Estimated by a model fitted to DFT

{"formula": "hexagonal BN", "case": "oxygen–lutetium defect pair (O_N–Lu_B)", "xc": "ML-predicted HSE06 hybrid DFT", "binding energy of the complex (Lu_B^- + O_N^0 → (Lu_B–O_N)^-, > 0 is attractive) [eV]": 3.34}